Surrogate-model predictions

{"formula": "α-Al (111)/cubic HoTl (100) interface", "xc": "ML-r2SCAN+rVV10", "work of separation (WoS) [J/m²]": 2.25}